Properties predicted by machine learning for real and hypothetical materials (not first-principles results)

With ML-r2SCAN+rVV10, we obtain for amorphous B28Sb16Te52S4 (remark: a learned potential made the glass) a mass per unit volume of 5.05 g/cm³.
With ML-r2SCAN+rVV10, we obtain for a-Ge0.16As0.32Sb0.26Te0.26 (remark: a learned potential made the glass) a mass per unit volume of 5.56 g/cm³.
With ML-r2SCAN+rVV10, we obtain for a-In0.37W0.25Zn0.21Sn0.17O1.855 (remark: a learned potential made the glass) a mass per unit volume of 6.67 g/cm³.
With ML-r2SCAN+rVV10, we obtain for a-Si0.58Te0.27Se0.15 (remark: a learned potential made the glass) a mass per unit volume of 3.65 g/cm³.
With ML-r2SCAN+rVV10, we obtain for a-Zn0.57Sn0.43O1.43 (remark: a learned potential made the glass) a mass per unit volume of 6.19 g/cm³.
Calculations on amorphous Ni66N34 with ML-r2SCAN (remark: a learned potential made the glass) yield a mass per unit volume of 6.87 g/cm³.
With ML-r2SCAN+rVV10, we obtain for amorphous Zr73Al16Si7W4 oxide (remark: a learned potential made the glass) a mass per unit volume of 5.09 g/cm³.
With ML-r2SCAN+rVV10, we obtain for a-Ga0.37Lu0.15Te0.48 (remark: a learned potential made the glass) a mass per unit volume of 6.27 g/cm³.
Calculations on a-Hf0.73Sr0.27O1.73 with ML-r2SCAN+rVV10 (remark: a learned potential made the glass) yield a mass per unit volume of 7.99 g/cm³.
Calculations on a-Si0.44As0.25Se0.31 with ML-r2SCAN+rVV10 (remark: a learned potential made the glass) yield a mass per unit volume of 3.53 g/cm³.
Calculations on a-P0.34Al0.28La0.26Zr0.12O1.9 with ML-r2SCAN+rVV10 (remark: a learned potential made the glass) yield a mass per unit volume of 4.14 g/cm³.
Calculations on a-ScAlOxNy (Sc:Al = 65:35, O:N = 38:62) with ML-r2SCAN+rVV10 (remark: a learned potential made the glass) yield a mass per unit volume of 3.56 g/cm³.
Calculations on amorphous Ga65As27Sb8 oxide with ML-r2SCAN+rVV10 (remark: a learned potential made the glass) yield a mass per unit volume of 4.99 g/cm³.
Calculations on a-AlBMgSiOxNy (Al:B:Mg:Si = 56:20:18:6, O:N = 80:20) with ML-r2SCAN+rVV10 (remark: a learned potential made the glass) yield a mass per unit volume of 2.85 g/cm³.
Calculations on amorphous Si66P34 oxide with ML-r2SCAN+rVV10 (remark: a learned potential made the glass) yield a mass per unit volume of 2.34 g/cm³.
With ML-r2SCAN+rVV10, we obtain for a-In0.5Ag0.04Te0.46 (remark: a learned potential made the glass) a mass per unit volume of 6.07 g/cm³.
With ML-r2SCAN+rVV10, we obtain for amorphous Si53B36Al11 oxide (remark: a learned potential made the glass) a mass per unit volume of 2.12 g/cm³.
Calculations on amorphous Ge21Te53Se17S9 with ML-r2SCAN+rVV10 (remark: a learned potential made the glass) yield a mass per unit volume of 4.92 g/cm³.
With ML-r2SCAN+rVV10, we obtain for a-HfYSiOxNy (Hf:Y:Si = 50:30:20, O:N = 53:47) (remark: a learned potential made the glass) a mass per unit volume of 7.25 g/cm³.
With ML-r2SCAN+rVV10, we obtain for amorphous B66Al34 oxynitride with 39% N (remark: a learned potential made the glass) a mass per unit volume of 2.39 g/cm³.
Calculations on amorphous W76Zr16B8 with ML-r2SCAN (remark: a learned potential made the glass) yield a mass per unit volume of 15.41 g/cm³.
With ML-r2SCAN+rVV10, we obtain for a-Zr0.64Ti0.21Nb0.15O2.075 (remark: a learned potential made the glass) a mass per unit volume of 5.11 g/cm³.
With ML-r2SCAN, we obtain for Fe0.91B0.09 amorphous alloy (remark: a learned potential made the glass) a mass per unit volume of 7.51 g/cm³.
Calculations on amorphous P78Sb22 oxide with ML-r2SCAN+rVV10 (remark: a learned potential made the glass) yield a mass per unit volume of 3.34 g/cm³.